Estimates, from a fitted model

# ML-estimated band gap [eV]; ML-estimated volume per atom [Å³]; ML-estimated enthalpy of formation from the elements [eV/atom]; ML-estimated melting point [K]; ML-estimated bulk modulus [GPa]
Sr₂PN₃ (No. 36): 3.38 14.58 -1.21 1800 105
F₂: 6.13 15.15 -0.22 78 4.01
Zr₃SiO₈: 5.69 10.82 -3.63 2200 221
Cs₂SCl₆ (No. 225): 2.72 29.6 -1.24 770 13.4
LiCaCO₃F: 7.10 12.13 -2.68 1300 62
Cd₀.₉Zn₀.₁Se: 1.78 27.5 -0.73 1400 54
Ge₀.₀₉Sn₀.₉₁S: 1.17 24.4 -0.49 970 33.4
CuAl₀.₈Ga₀.₂O₂ (No. 166): 3.25 10.37 -2.21 1800 192
In₁.₀₁Cu₀.₉Se₂.₁: 1.00 24.4 -0.53 1200 55
K₂NaInCl₆: 4.48 27.1 -1.92 870 20.2
CdAg2GeSe4: 1.42 25.8 -0.35 1100 49.5
YBSO₂: 4.13 17.26 -2.82 1500 62
KTmCuS3: 2.02 22.1 -1.56 1300 46.6
CsSbSe₂O₈: 4.03 17.02 -1.27 930 25.2
Rb2B3Sb0.85Nb0.15O8 (P21/c): 3.82 13.87 -2.40 1200 47.2
Tl₄InAgHg₂Te₁₀: 0.57 32.5 -0.21 730 27.6